compound & symmetry & theory & remark & result \\
\hline
Sr2GeSe4 & Pm & ML-DFT-HSE06 & - & high-frequency polarizability α$_∞$ 28 Å³ per formula unit \\
Tm$_2$Ga$_4$Te$_6$S$_3$ & P1 & ML-DFT-r2SCAN & - & modulus of elasticity 44 GPa \\
Y$_5$FeAg$_4$ & P4/mmm & ML-DFT-r2SCAN & - & speed of sound (transverse waves) 2.0 km s⁻¹ \\
CsKCaCl4 & P21/m & ML-r2SCAN + spin-orbit coupling & - & VB spin-splitting coefficient α 0.000 eV Å \\
NdGdNi$_2$Sn$_2$ & P$\bar{3}$ & ML-DFT-r2SCAN & - & imaginary part of the dielectric constant due to interband transitions at 0.75 eV 31 \\
Mg$_6$GaNiPd & Immm & ML-DFT-r2SCAN & - & elastic constant C$_{13}$ 41 GPa \\
ScAlCuSi & P1 & ML-DFT-r2SCAN & - & √⟨v_F²⟩ 4.9 ×10⁵ m/s \\
NiMg$_7$Zn$_5$ & Imm2 & ML-DFT-r2SCAN & - & imaginary part of the dielectric constant due to interband transitions at 1.25 eV 57 \\
Sc$_5$BiTe$_4$ & I4/m & ML-DFT-r2SCAN & - & reflectivity (650 nm) 26 % \\
Dy$_4$Al$_2$Ge$_3$At$_6$ & R$\bar{3}$m & ML-r2SCAN+rVV10 & - & effective electron mass in the c direction 2.7 m_0 \\
Hf₂AgN & No. 194 & ML-DFT-r2SCAN & probably metallic, and in good metals electrons carry most of the heat & amorphous limit of the lattice thermal conductivity 0.82 W m⁻¹ K⁻¹ \\
YPt$_2$Cu & P4/mmm & ML-DFT-r2SCAN & - & ⟨ε$_2$^inter⟩ (800–2500 nm) 25 \\